Values estimated by a neural network (not simulated directly):

crystal & theory & energy per unit area to separate the interface into unrelaxed slabs [J/m²] \\
\hline
monolayer SnS in contact with Pb(110) & ML-r²SCAN+rVV10 & 0.5 \\
monolayer Bi₂Se₃ in contact with Pd(111) & ML-r²SCAN+rVV10 & 1.6 \\
monolayer SnSe₂ in contact with TiS₂ & ML-r²SCAN+rVV10 & 0.2 \\
monolayer ZrSe₂ in contact with TiS₂ & ML-r²SCAN+rVV10 & 0.2 \\
monolayer GeS on Mo(111) & ML-r²SCAN+rVV10 & 4.5 \\
monolayer InSe in contact with Ni(100) & ML-r²SCAN+rVV10 & 1.9 \\
monolayer MoSe₂ in contact with NiTe₂ & ML-r²SCAN+rVV10 & 0.3 \\
monolayer MoSSe (S side down) in contact with Ir(110) & ML-r²SCAN+rVV10 & 1.9 \\
monolayer PbI₂ in contact with TiC(100) & ML-r²SCAN+rVV10 & 0.3 \\
monolayer h-BN in contact with Ru(112̄0) & ML-r²SCAN+rVV10 & 1.2 \\
monolayer PtSe2 on Al(110) & ML-r²SCAN+rVV10 & 0.8 \\
monolayer MoTe2 on VS2 & ML-r²SCAN+rVV10 & 0.4 \\
monolayer PtTe2 on VSe2 & ML-r²SCAN+rVV10 & 0.3 \\
monolayer WSi₂N₄ in contact with In(101) & ML-r²SCAN+rVV10 & 0.3 \\
monolayer MoSi₂N₄ in contact with Sn(100) & ML-r²SCAN+rVV10 & 0.3 \\
monolayer antimonene in contact with Tl(0001) & ML-r²SCAN+rVV10 & 0.5 \\
monolayer PdS₂ in contact with NiAl(110) & ML-r²SCAN+rVV10 & 1.7 \\
monolayer WSi₂N₄ in contact with Pd(110) & ML-r²SCAN+rVV10 & 0.8 \\
monolayer BiOCl in contact with Os(0001) & ML-r²SCAN+rVV10 & 0.5 \\
monolayer PtTe2 on Y(0001) & ML-r²SCAN+rVV10 & 2.1 \\
monolayer MoSSe (S side down) in contact with In(101) & ML-r²SCAN+rVV10 & 0.5 \\
monolayer ZrS₃ in contact with Ti(101̄1) & ML-r²SCAN+rVV10 & 6.8 \\
monolayer antimonene in contact with Ir(110) & ML-r²SCAN+rVV10 & 3.7 \\
monolayer α-In2Se3 (tetrahedral In down) on NiSi2(110) & ML-r²SCAN+rVV10 & 0.3 \\